These calculated values have been blurred a little, so none is exact

Within approximate r2SCAN, O substituting C and migrating via a C vacancy in the 0 charge state in SiC in P63mc (4H) is found to have an activation energy for migration (within the (0 0 1) plane) of 3.2 eV. Hf in interstitial configuration [+1] in zinc-blende ZnTe (unpaired electrons: 3) was studied in approximate r2SCAN (remark: The search reached its limit of time before it had tried every likely hop, so a lower path is likelier than usual; If the spin changes on the way, to 1 unpaired electrons, the barrier in r2SCAN could be as low as 0.99 eV), where its migration barrier (in all three dimensions) equals 1.56 eV. The interstitial Mn atom, q = +1 in Ge (diamond-cubic, unpaired electrons: 4) was studied in approximate r2SCAN (remark: At the lowest form or the saddle a carrier is only weakly bound, and spreads over much of the supercell), where its migration energy (in all three dimensions) equals 0.73 eV. B on interstitial sites with charge +3 in Sc2O3 in Ia-3 (bixbyite) was studied in approximate r2SCAN, where its migration energy (in all three dimensions) equals 2.44 eV. Within approximate r2SCAN, mobile interstitial Hf carrying total charge +4 in SnO2 in P42/mnm (rutile) is found to have a migration energy (along [0 0 1]) of 0.99 eV. Within approximate r2SCAN, the +2 state of interstitial Mg atoms in ZrO2 (monoclinic) is found to have a kinetic barrier to long-range diffusion (in all three dimensions) of 2.61 eV. As_int in charge state -1 in wurtzite AlN was studied in approximate r2SCAN, where its migration barrier (in all three dimensions) equals 1.33 eV. Within approximate HSE06, N hopping via vacancies in La2O3 in P-3m1 (hexagonal, on O's site, paired with a vacancy of O, charge +1) is found to have a diffusion barrier (within the (0 0 1) plane) of 0.78 eV. Within approximate HSE06, diffusing Cu interstitials with charge +2 in HfZrO4 (ordered ferroelectric, unpaired electrons: 1) is found to have a migration barrier (along [1 0 0]) of 1.66 eV. Within approximate HSE06, Mn interstitial in the +3 charge state in HfO2 (monoclinic, unpaired electrons: 4) is found to have a migration barrier (within the (1 0 0) plane) of 2.64 eV. Within approximate HSE06, the Na interstitial [+1] in WS2 (bulk 2H) (remark: r2SCAN's barrier changed by -0.16 eV from the smaller supercell to the larger, so it may not be converged in the cell's size) is found to have an activation energy for migration (within the (0 0 1) plane) of 1.42 eV. Within approximate r2SCAN, Ag(i) [+1] in ZrSiO4 (zircon-type) is found to have a diffusion barrier (along [0 0 1]) of 0.21 eV. S_int carrying total charge +2 in β-Ga2O3 was studied in approximate r2SCAN, where its rate-limiting migration barrier (along [0 1 0]) equals 0.73 eV. Hf migration by the interstitial mechanism in MoS2 in P63/mmc (bulk 2H, charge 0) was studied in approximate HSE06 (remark: In r2SCAN a form with the displaced host atom further from the guest, or the host further rearranged, lies up to 0.3 eV below the lowest compact form; If the spin changes on the way, to 2 unpaired electrons, the barrier in r2SCAN could be as low as 1.14 eV), where its hopping barrier for long-range diffusion (within the (0 0 1) plane) equals 1.71 eV. Interstitial Ag atoms [+1] in TiO2 (anatase) was studied in approximate HSE06, where its energy barrier for diffusion (excluding formation) (in all three dimensions) equals 1 eV. In substituting Al and migrating via a Al vacancy with charge -3 in Al2O3 in C2/m (θ-phase) was studied in approximate r2SCAN, where its hopping barrier for long-range diffusion (along [0 1 0]) equals 2.07 eV.